Q: What does ML-hybrid DFT (HSE06) give for non-crystalline Ge24Sb28Ga11Se37 (remark: a learned potential made the glass)?
A: The predicted gap without tail states is 1.54 eV.

Task: estimate the ML-hybrid DFT (HSE06) result for non-crystalline Sc0.31Si0.3Al0.29Mg0.1O0.92N0.453 (remark: a learned potential made the glass).
Answer: predicted gap with tail states 4.07 eV

Q: What does ML-hybrid DFT (HSE06) give for non-crystalline As36Sb31Se33 (remark: a learned potential made the glass)?
A: The predicted gap without tail states is 1.56 eV.

Task: estimate the ML-DFT (r2SCAN) result for non-crystalline 69.3SiO2–24.8La2O3–5.9Sc2O3 (mol%) (remark: a learned potential made the glass).
Answer: predicted gap with tail states 4.54 eV